# Estimates from a network trained on simulations for real and hypothetical materials (not calculations)

ML-r2SCAN+rVV10 run on rhombohedral Bi2Te3(0001)/cubic PbSe(110) (remark: this method failed a lab check) finished: separation work = 0.34 J/m²
ML-r2SCAN+rVV10 run on Ta2S [P63/mmc], (10-13) surface finished: surface energy σ = 1.95 J/m²
an ML model of the study of a defect (r2SCAN, against HSE06's band edges) run on M'-YbTaO4, Ta_O (remark: further charges may be stable) finished: ΔHf of the defect at EF = E_VBM + Eg/2 in its most favorable growth limit = 3.32 eV
ML-r²SCAN run on TiVO4 [Cmmm] finished: predicted E_gap = 0.27 eV